# Properties predicted by machine learning for possibly hypothetical materials (not calculations)

compound  space group  theory  electronic part of the relative permittivity at the r²SCAN level
Zn₃BeTe₄  P4̄3m  ML-DFT (r2SCAN)  7.5